Estimates from a network trained on simulations for possibly hypothetical materials

We ran ML-DFT-HSE06 on interstitial Al in Al$_{3}$B$_{3}$H$_{6}$C$_{4}$N$_{16}$ (space group P$\bar{4}$m2) (remark: further charges may be stable) and found that its transition level above valence band (0/-1) is 3.67 eV. When N substituting for S in ordered ZnSe$_{0.5}$S$_{0.5}$ (space group P3m1) is calculated with ML-DFT-HSE06 (remark: further charges may be stable), the transition level above valence band (0/-1) is 0.12 eV. When C substituting for N in ZnGa$_{3}$ON$_{3}$ (space group P1) is calculated with ML-DFT-HSE06 (remark: further charges may be stable), the transition level above valence band (0/-1) is 0.80 eV. We ran ML-r2SCAN with HSE06 band edges on a vacancy on the Te sublattice in Ag$_{2}$Al$_{2}$TeS$_{3}$ (space group C2) (remark: further charges may be stable) and found that its transition level above valence band (0/-1) is 1.91 eV. When S substituting for O in double perovskite strontium yttrium tantalate is calculated with ML-DD-RSH-CAM (remark: further charges may be stable), the transition level above valence band (0/-1) is 6.28 eV. When Mg substituting for Cu in C$_{16}$H$_{18}$CuN$_{4}$O$_{12}$ (space group P$\bar{1}$) is calculated with ML-DFT-HSE06 (remark: further charges may be stable), the transition level above valence band (0/-1) is 3.04 eV. We ran ML-r2SCAN+rVV10 with HSE06 band edges on interstitial Te in K2Te (space group Fm-3m) (remark: further charges may be stable) and found that its transition level above valence band (0/-1) is 2.22 eV. We ran ML-r2SCAN with HSE06 band edges on Zn substituting for O in GeVO$_{4}$ (space group I4$_{1}$/amd) (remark: further charges may be stable) and found that its transition level above valence band (0/-1) is 2.06 eV. When the Nᵢ defect in BaTiN₂ (space group P4/nmm) is calculated with ML-r2SCAN with HSE06 band edges (remark: further charges may be stable), the transition level above valence band (0/-1) is 1.27 eV. We ran ML-DFT-HSE06 on Hf on As's site in Hf3Mg2ZnAs6 (space group I-42d) (remark: further charges may be stable) and found that its transition level above valence band (0/-1) is 0.82 eV. When P substituting for Se in lanthanum diselenide (space group P2$_{1}$/c) is calculated with ML-DFT-HSE06 (remark: further charges may be stable), the transition level above valence band (0/-1) is 0.00 eV. When Pm substituting for W in Ca$_{2}$YW$_{2}$O$_{8}$(AsO$_{4}$) (space group I4$_{1}$/a) is calculated with ML-DFT-HSE06 (remark: further charges may be stable; 4f levels left out), the transition level above valence band (0/-1) is 1.85 eV. When N substituting for As in ordered Sr$_{0.5}$Ca$_{0.5}$As (space group P$\bar{6}$2m) is calculated with ML-DFT-HSE06 (remark: further charges may be stable), the transition level above valence band (0/-1) is 0.63 eV. We ran ML-DFT-HSE06 on O vacancy in MgSiO3 (space group P-1) (remark: further charges may be stable) and found that its transition level above valence band (0/-1) is 6.68 eV. When Si on As's site in Na3BAs2 (space group C2/c) is calculated with ML-r2SCAN+rVV10 with HSE06 band edges (remark: further charges may be stable), the transition level above valence band (0/-1) is 0.88 eV. We ran ML-DFT-HSE06 on Sb on Ge's site in ZnGeP2 (space group I-42d) (remark: further charges may be stable) and found that its transition level above valence band (0/-1) is 1.77 eV. We ran ML-r2SCAN+rVV10 with HSE06 band edges on Co substituting for Nd in NaNdS$_{2}$ (space group R$\bar{3}$m) (remark: further charges may be stable; 4f levels left out) and found that its transition level above valence band (0/-1) is 1.17 eV. When Al substituting for Ti in Ra$_{2}$TiO$_{4}$ (space group I4/mmm) is calculated with ML-DFT-HSE06 (remark: further charges may be stable), the transition level above valence band (0/-1) is 0.57 eV. When Li on Zn's site in Ag2ZnSiS4 (space group I-42m) is calculated with ML-DFT-HSE06 (remark: further charges may be stable), the transition level above valence band (0/-1) is 0.13 eV. When N vacancy in C17H14CoN2O4 (space group P-1) is calculated with ML-r2SCAN+rVV10 with HSE06 band edges (remark: further charges may be stable), the transition level above valence band (0/-1) is 2.45 eV. When W substituting for C in germanium carbide (space group F$\bar{4}$3m) is calculated with ML-r2SCAN with HSE06 band edges (remark: further charges may be stable), the transition level above valence band (0/-1) is 2.18 eV. We ran ML-r2SCAN with HSE06 band edges on a vacancy on the O sublattice in TbRhO$_{3}$ (space group Pnma) (remark: further charges may be stable; 4f levels left out) and found that its transition level above valence band (0/-1) is 1.76 eV. When Co on Mg's site in Mg2SnGeN4 (space group Pmn21) is calculated with ML-DD-RSH-CAM (remark: further charges may be stable), the transition level above valence band (0/-1) is 3.77 eV. When N on O's site in ZnO2 (space group Pa-3) is calculated with ML-DFT-HSE06 (remark: further charges may be stable), the transition level above valence band (0/-1) is 2.01 eV.